Source of all values: a machine-learned model estimating the named method's output, not calculations or measurements. Some random noise has been added.

The ML-estimated HSE06 data give the defect-defect binding energy for the H interstitial with substitutional N on the O site as its nearest neighbour in Sc2O3 (Ia-3) (remark: all defects neutral) as 3.63 eV.
For the binding energy (cost of moving the two defects far apart, all species neutral) for the nearest-neighbour pair of F at a site normally held by O and one Ti atom in an interstitial position in rutile TiO2, the ML-estimated HSE06 value is about -0.78 eV.
Q: What is the ML-estimated HSE06 pair binding energy (neutral charge states, negative if unbound) for Fe at a site normally held by Zr and an interstitial Cr atom on neighbouring sites in HfZrO4 (Pc)? A: 7.0 eV.
Next is a single Mn interstitial and B occupying one Zr site on neighbouring sites in ZrO2 (P21/c) (remark: all defects neutral), where ML-estimated HSE06 puts the binding energy at about 5.35 eV.
System: the 1NN complex of a single La atom replacing Sc with interstitial Nb in Sc2O3; functional: ML-estimated HSE06; neutral complex binding energy: 0.6 eV.
With exchange and correlation described by ML-estimated HSE06, the neutral-pair binding energy for substitutional Cr on the Zn site adjacent to a vacancy left by a missing Zn atom in ZnTe (F-43m) is 2.5 eV.
With exchange and correlation described by ML-estimated HSE06, the association energy (energy released on pairing, with all species neutral) for the Sb_Ge substitutional defect paired with Se occupying one O site at nearest-neighbour distance in GeO2 (P3121) is about -0.1 eV.
